Formula	Symmetry	Method	Formation energy [eV/atom]
Si<sub>13</sub>Pt<sub>3</sub>	Amm2, No. 38	ML-r²SCAN	-0.16